{"formula": "Zr2Ti4C3S3", "sg": "C2/c, No. 15", "xc": "ML-r2SCAN", "plasma frequency [eV]": 2.61}